Surrogate-model predictions for materials that may not exist.

crystal; space group; method; remark; result
a-ZnO-Ta₂O₅-MgO (19 mol% Ta₂O₅ and 16.7 mol% MgO, balance ZnO); -; ML-r²SCAN+rVV10; a learned potential made the glass; formation energy -2.41 eV/atom
Be₄WN₄; R3m, rhombohedral; ML-r2SCAN; -; electronic permittivity 7.08